Estimated by a model fitted to DFT

ML-estimated r²SCAN+rVV10 gives Os (10-10) [P6_3/mmc] on AlGaN2 (010) [Pmc2_1] [wurtzite (10-10)] (remark: this method failed a lab check: work of separation) an interface separation energy of 2.86 J/m².

ML-estimated r²SCAN+rVV10 predicts that CuZn(110) on In2O3(01−12) (corundum structure) (remark: this method failed a lab check: a work of adhesion's change between two substrates) has a work of interfacial separation per unit area of 1.55 J/m².

ML-estimated r²SCAN+rVV10 gives the ζ-Fe2N-structured W2C (101)–TiN (001) interface (remark: this method has passed no lab check, and failed one on pairs that react) a work of interfacial separation per unit area of 3.05 J/m².

ML-estimated r²SCAN+rVV10 predicts that Cu3Sn (001) [Pmmn] on MgGeAs2 (110) [I-42d] (remark: this method failed a lab check: work of separation) has an interface separation energy of 1.23 J/m².

ML-estimated r²SCAN+rVV10 gives P4/mmm MnAl(001) on P63mc MoN(10-10) an interface separation energy of 3.86 J/m².

ML-estimated r²SCAN+rVV10 predicts that TiRe (100) [Pm-3m] on MnO2 (100) [P4_2/mnm] (remark: this method failed a lab check: work of separation) has an interface separation energy of 4.42 J/m².

ML-estimated r²SCAN+rVV10 gives Ir2Si (001) [Pnma] on CaHI (001) [P4/nmm] (remark: this method failed a lab check: work of separation) an interface separation energy of 0.45 J/m².

ML-estimated r²SCAN+rVV10 gives CuRhO2 (10-14) [R-3m] on AgScO2 (01-12) [R-3m] an interface separation energy of 2.33 J/m².